Machine-learning estimates, not calculations

According to surrogate HSE06, the 1NN complex of the W-on-Al substitution with the Li-on-Al substitution in α-Al2O3 in R-3c has a binding energy for all-neutral constituents of 8 eV.
At the ML-predicted HSE06 level, Ca in place of one Zr atom paired with the Zr vacancy in monoclinic ZrO2 in P21/c shows a complex binding energy for total charge -4 of 0.29 eV.
At the estimated HSE06 level, a complex of Cu occupying one In site and a vacancy left by a missing In atom at nearest-neighbour separation in bixbyite In2O3 shows a binding energy (positive if they attract) (Fermi level at the conduction band's bottom) of -0.83 eV.
According to ML-HSE06, a complex of Sn replacing a Zn atom and a Cr atom at an interstitial site in wurtzite ZnO has a binding energy (Fermi level at mid-gap) of -1.03 eV.
According to ML-HSE06, a nearest-neighbor pair of a H_i interstitial and Li at a Si site in low quartz (SiO2) has an energy released by the reaction Li_Si(+1) + H_i(+1) → Li_Si–H_i(+2) of 0.8 eV.
At the ML-HSE06 level, Li on Si's site next to interstitial Cu in 3C-SiC shows a binding energy with pair and constituents neutral of 3.47 eV.
At the ML-predicted HSE06 level, substitutional Ta on the Ga site paired with an interstitial O atom at nearest-neighbour distance in monoclinic Ga2O3 shows a stabilization energy of the pair in Ta_Ga(+2) + O_i(0) → Ta_Ga–O_i(+2) of 0.34 eV.
According to surrogate HSE06, substitutional Lu on the B site with one B atom in place of a host N atom as its nearest neighbour in h-BN has a binding energy (positive if they attract) (B_N(0) + Lu_B(0) → B_N–Lu_B(0)) of 1.42 eV.
At the ML-estimated HSE06 level, the C_N-Fe_i pair in wurtzite GaN shows a binding energy evaluated at mid-gap of 1.2 eV.
At the estimated HSE06 level, a nearest-neighbor pair of a Sr_Hf substitution and Al in place of one Hf atom in monoclinic HfO2 shows a binding energy of the complex formed via Al_Hf(-1) + Sr_Hf(0) → Al_Hf–Sr_Hf(-1) of 1.77 eV.
According to ML-HSE06, substitutional Sn on the Zr sublattice paired with Ti substituting for Zr in ZrSiO4 in I41/amd has a binding energy (positive if they attract) (Sn_Zr(0) + Ti_Zr(+1) → Sn_Zr–Ti_Zr(+1)) of 0.04 eV.
At the ML-estimated HSE06 level, the nearest-neighbour configuration of substitutional Ge on the Al site and one In atom in place of a host Al atom in wurtzite AlN shows a binding energy of the pair in charge state -1 of 0.17 eV.